Estimates for ideal, clean interfaces

Formula  Method  Remark  Ideal work of separation [J/m2]
hexagonal AlTi4N3(0001) on top of cubic ThSe(100)  ML-predicted r²SCAN+rVV10  -  2.4
W(111) (Im-3m) on top of orthorhombic Ga(100)  ML-predicted r²SCAN+rVV10  -  3.7
hexagonal Ti3Al(10-10) on top of orthorhombic NbB(111)  ML-predicted r²SCAN+rVV10  -  4.7
Fm-3m ThP(100) on I41/amd WB(001)  ML-predicted r²SCAN+rVV10  -  2.3
cubic Ca(110) on top of cubic LaMg2(110)  ML-predicted r²SCAN+rVV10  -  1.3
Im-3m Mo(111) on Pnma Cd2GeAs4(100)  ML-predicted r²SCAN+rVV10  this method failed a lab check: work of separation  2.9
Pbcn V2C(110) on Pnnm OsP2(010)  ML-predicted r²SCAN+rVV10  this method failed a lab check: work of separation  4.4
tetragonal Mo5Ge3(100) on top of tetragonal Nb4N5(100)  ML-predicted r²SCAN+rVV10  -  2
hexagonal Be(0001) on top of tetragonal TeO2(110)  ML-predicted r²SCAN+rVV10  this method failed a lab check: work of separation  1.5
monoclinic TaS3(10-1) on top of hexagonal CuS(0001)  ML-predicted r²SCAN+rVV10  -  0.6
VSi2(0001) with a Pd(001) overlayer  ML-predicted r²SCAN+rVV10  this method has passed no lab check, and failed one on pairs that react  4.5
orthorhombic HfSi2(010) on top of cubic Pb(100)  ML-predicted r²SCAN+rVV10  -  2.1
hexagonal ZrB2(0001) on top of tetragonal CoPt(001)  ML-predicted r²SCAN+rVV10  -  5.6
Pnma IrSi(011) on Fm-3m Al(100)  ML-predicted r²SCAN+rVV10  -  2.7
cubic Cr(100) on top of tetragonal BaO2(001)  ML-predicted r²SCAN+rVV10  this method failed a lab check: work of separation  4.5
orthorhombic W2C(010) on top of hexagonal AlN(10-10)  ML-predicted r²SCAN+rVV10  this method failed a lab check: work of separation  3.5
tetragonal Nb3B2(111) on top of tetragonal ZnCN2(100)  ML-predicted r²SCAN+rVV10  this method failed a lab check: work of separation  1.3
cubic SrTl(111) on top of hexagonal Ti2AlN(0001)  ML-predicted r²SCAN+rVV10  -  2.6
cubic BeSe(110) on top of orthorhombic Ca2Ga2O5(010)  ML-predicted r²SCAN+rVV10  -  1.8
cubic Cu(100) on top of tetragonal InGaSb2(100) [zincblende (110)]  ML-predicted r²SCAN+rVV10  this method failed a lab check: work of separation  1.7
rhombohedral Bi2Se3(0001) on top of orthorhombic Li2PdO2(001)  ML-predicted r²SCAN+rVV10  -  0.4
trigonal V6C5(0001) on top of orthorhombic ScAlO3(110)  ML-predicted r²SCAN+rVV10  this method failed a lab check: work of separation  2
Fm-3m NaF(100) on Pnma ThSe2(001)  ML-predicted r²SCAN+rVV10  -  0.7
Pmmn Cu3Al(100) on F-43m AlAs(110)  ML-predicted r²SCAN+rVV10  this method failed a lab check: work of separation  1.5
TaN(10-10) (P-62m) on top of tetragonal CaHBr(001)  ML-predicted r²SCAN+rVV10  this method failed a lab check: work of separation  0.4
rhombohedral MoS2(0001) on top of TiO2(112) (I4_1/amd)  ML-predicted r²SCAN+rVV10  -  0.3
hexagonal Cr2AlC(0001) on top of cubic ZnTe(111)B  ML-predicted r²SCAN+rVV10  this method failed a lab check: work of separation  2.5
trigonal PtS2(0001) on top of rhombohedral Ba2PCl(0001)  ML-predicted r²SCAN+rVV10  -  0.2
orthorhombic Cu2GeTe3(101) on top of cubic Ir(111)  ML-predicted r²SCAN+rVV10  -  2.5
cubic HoS(100) on top of orthorhombic CaTiO3(010)  ML-predicted r²SCAN+rVV10  this method failed a lab check: work of separation  2.6
cubic TiC(100) on top of orthorhombic CaSnO3(010)  ML-predicted r²SCAN+rVV10  this method failed a lab check: work of separation  1.3
rhombohedral Sb2Te2Se(0001) on top of orthorhombic Cd2GeAs4(100)  ML-predicted r²SCAN+rVV10  -  0.4